# Properties predicted by machine learning for known or invented materials

Bi2SrGeO6 (R3, no. 146) | ML-r²SCAN | electron mass m* in the basal (ab) plane: 1.22 mₑ
Mg2CdCl6 (P-31m) | ML-r2SCAN+rVV10 | electron mass m* in the basal (ab) plane: 0.44 mₑ